# Estimates from a network trained on simulations for real and hypothetical materials

| crystal | symmetry | system | theory | remark | result |
|---|---|---|---|---|---|
| CaAu2O4 | I41/a | - | ML-r²SCAN0 | - | electronic part of the relative permittivity (ε_el) 5.16 |
| junction between Al0.1875Ga0.8125As0.75P0.25 and Si0.28125Ge0.59375Sn0.125 on GaAs(110) | - | - | ML-HSE06 + spin-orbit coupling | this method failed a lab check | valence band lineup (Al0.1875Ga0.8125As0.75P0.25 measured from Si0.28125Ge0.59375Sn0.125) -0.78 eV |
| Li4Pd3Bi4(121) surface | Immm | - | ML-DFT-r2SCAN | - | surface energy γ 0.49 J m⁻² |
| HfCuGeAs | P4/nmm | - | ML-DFT-r2SCAN | - | formation enthalpy -0.56 eV atom⁻¹ |
| Si2N2O (110)/Cu (100) | - | - | ML-r²SCAN+rVV10 | this method failed a lab check | work per unit area to separate the interface into two free surfaces 1.83 J m⁻² |
| junction between Y0.5Bi0.5GaO3 and BaHf0.25Ti0.75O3 on NaSbO3(001) | - | - | an ML model of a dielectric-dependent hybrid + spin-orbit coupling | this method failed a lab check | valence band lineup (Y0.5Bi0.5GaO3 measured from BaHf0.25Ti0.75O3) 1.03 eV |
| Co6MoW | Pm-3m | neutral V_Co, Co-rich | ML-DFT-r2SCAN | - | formation enthalpy 1.86 eV |
| NbN (100)/1L-PbI2 junction | - | - | ML-r²SCAN+rVV10 with HSE06 band edges | this method failed a lab check | n-type Schottky barrier height 0.09 eV |